Estimates, from a fitted model

For each compound: ML-estimated band-gap energy [eV]; ML-estimated enthalpy of formation [eV/atom]; ML-estimated Young's modulus [GPa]; ML-estimated bulk modulus B [gigapascals]; ML-estimated thermal conductivity λ [W m⁻¹ K⁻¹]
Yb4Al2O9 (P21/c) 4.7 -3.68 188 150 4.62
In2Se0.7Te2.3 1.1 -0.48 31.7 25 0.83
Sr2CdMoO6 2.7 -2.49 129 130 2.12
Ba2TiSnO6 3.3 -3.01 259 160 4.67
LaYMgTl2Te5 1.2 -1.16 45.8 29 0.58
LiBSe2 3.4 -0.70 58 52 6.5
K2PtCuS4 1.3 -0.76 36.2 28 1.31
Ca2.91Er1.09Bi3 0.26 -1.00 64 43 1.31